Surrogate-model predictions

tetragonal KInTe2 (100) grown on rhombohedral Sb2Te3 (0001); estimated r2SCAN+rVV10; work per unit area to separate the interface into two free surfaces: 0.24 J m-2
Co(0001) on V-ended VB2(0001) (aluminium diboride structure); estimated r2SCAN+rVV10 (remark: this method has passed no lab check, and failed one on pairs that react); reversible work per unit area to separate the interface into two free surfaces: 5.35 J m-2
hexagonal MnSb (10-10) grown on fcc Pt (100); estimated r2SCAN+rVV10; work per unit area to separate the interface into two free surfaces: 3.39 J m-2
rhombohedral CuInO2 (01-12) grown on zircon-type ZrSiO4 (100); estimated r2SCAN+rVV10; work per unit area to separate the interface into two free surfaces: 1.4 J m-2